Estimates from a network trained on simulations for real and hypothetical materials (not first-principles results).

Sn5As6Se13S [P3m1] / ML-DFT-r2SCAN / minimum lattice thermal conductivity 0.408 W/(m K)
Ho5Na24 [No. 217] / ML-DFT-r2SCAN (remark: probably metallic, and in good metals electrons carry most of the heat) / minimum lattice thermal conductivity 0.314 W/(m K)
SbV2O7 [No. 205] / ML-r²SCAN+U / minimum lattice thermal conductivity 1.01 W/(m K)
LaNiAl3 [No. 62] / ML-DFT-r2SCAN (remark: probably metallic, and in good metals electrons carry most of the heat) / minimum lattice thermal conductivity 0.99 W/(m K)
ZnBaPdO4 [No. 74] / ML-r²SCAN+U / minimum lattice thermal conductivity 0.98 W/(m K)
ZrRh3Au2 [No. 160] / ML-DFT-r2SCAN (remark: probably metallic, and in good metals electrons carry most of the heat) / minimum lattice thermal conductivity 0.782 W/(m K)
CuGeSeO6 [P-31c] / ML-r²SCAN+U / minimum lattice thermal conductivity 1.52 W/(m K)
MgNi6BrN2 [Fm-3m] / ML-DFT-r2SCAN (remark: probably metallic, and in good metals electrons carry most of the heat) / minimum lattice thermal conductivity 1.24 W/(m K)